The numbers that follow are not calculations or measurements: all are machine-learned estimates of what the specified method would give. Some random noise has been added.

The work of separation after relaxation obtained with ML-r2SCAN meta-GGA for an overlayer of AgMg(110) on IrO₂(100) (rutile structure) with 0.42 ML of hydrogen at the buried interface (remark: not checked against measurements) is 2.6 J/m2.
With exchange and correlation described by ML-r2SCAN+rVV10, the relaxed separation energy per unit area for the interface between Rh(111) and VN(001) (rock salt structure) containing aluminum impurities at 4.3e14 cm⁻² (remark: this method has passed no lab check, and failed one on pairs that react) is 2.3 J/m2.
ML-r2SCAN+rVV10 puts the relaxed adhesion energy (work per area to split the interface, minimized over which surface keeps the impurity) for HfGeO₄(001) (scheelite structure) coated with Ag(001), with magnesium at a dose of 4.3e14 cm^-2 at the boundary (remark: this method failed a lab check: a work of adhesion's change between two substrates) at 1.3 J/m2.
The relaxed separation work obtained with ML-r2SCAN meta-GGA for a film of Co(0001) on Al-terminated V₂AlC(0001) (211 MAX structure) with oxygen at a coverage of 0.44 ML at the interface (remark: not checked against measurements) is about 1.9 J/m2.
